Estimated by a model fitted to DFT

Calculations on interstitial Mn diffusion in ordered ferroelectric HZO (charge state +3) with ML-estimated r²SCAN yield a migration barrier of 2.22 eV.
With ML-predicted r²SCAN, we obtain for interstitial P diffusion in anatase titanium dioxide (charge state +3) a migration barrier of 1.65 eV.
Calculations on migration of the As$_{\mathrm{O}}$–v$_{\mathrm{O}}$ pair in garnet YAG (charge state -1) with estimated r²SCAN yield a migration barrier of 3.54 eV.
Calculations on interstitial Ru diffusion in wurtzite zinc oxide (charge state +2) with ML-r²SCAN yield a migration barrier of 1.56 eV.